Properties predicted by machine learning for real and hypothetical materials:

formula, space group, case, functional, remark, result
AgZn2WO6, No. 14, bromine-for-oxygen substitution, ML-r2SCAN with HSE06 band edges, further charges may be stable, trap level Et − Ev (+1/0) 1.4 eV
P in Cu at 550 K, -, -, ML-r²SCAN, -, free energy change per solute atom on segregation from the bulk to grain boundaries -0.9 eV
Ba3AlF9, No. 62, "sulfur-for-fluorine substitution, growth conditions most conducive to defect formation", ML-r2SCAN with HSE06 band edges, further charges may be stable, defect formation energy E^f for a mid-gap Fermi level 1.6 eV
Hf4Ti4TeC4Se3, No. 186, -, ML-r²SCAN, -, modulus of rigidity 105 GPa
Lu3GeSe2, No. 71, -, ML-r²SCAN, -, electrical resistivity at 300 K 20 μΩ·cm
Ta5VC4, No. 12, -, ML-r²SCAN, -, electrical resistivity at 300 K 45 μΩ·cm
Fe2P-structured Pd2Si(11−21) covered by Al(001), -, -, ML-r2SCAN+rVV10, this method failed a lab check, interface separation energy 2.7 J m-2
AlAg2SbIr2Pt2, No. 1, "neutral aluminum-site vacancy, Al-rich", ML-r²SCAN, -, E_f 3.1 eV
In0.75Al0.25As0.875Sb0.125/In0.25Al0.0625Ga0.6875As0.1875Sb0.8125 heterojunction on a (110) InAs substrate, -, -, ML-HSE06 + SOC, this method failed a lab check, CBM of In0.25Al0.0625Ga0.6875As0.1875Sb0.8125 relative to In0.75Al0.25As0.875Sb0.125 0.5 eV
Cs4WO5, No. 79, -, ML-r²SCAN, without LO-TO splitting, highest Γ-point phonon frequency 790 cm^-1
Zr12SnAl3, No. 123, -, ML-r²SCAN, -, formation energy -0.3 eV per atom
DyAlO3, No. 194, -, ML-r²SCAN, -, formation energy -3.6 eV per atom
bcc Li(100)/rhombohedral Ge4As2Te7(0001), -, -, ML-r2SCAN+rVV10, this method failed a lab check, work of separation per unit area 1.3 J m-2
"trigonal Ta2C(10-10) on a tetragonal ZrO2(101) substrate, fit 3", -, -, ML-r2SCAN+rVV10 with HSE06 band edges, this method failed a lab check, Ec − EF at the interface 1.3 eV
Tm3Ni6Ga2, Im-3m, -, ML-r²SCAN, -, formation energy -0.6 eV per atom
SnMoTe5, No. 8, -, ML-r2SCAN+U+rVV10 and HSE06, -, static dielectric constant κ 27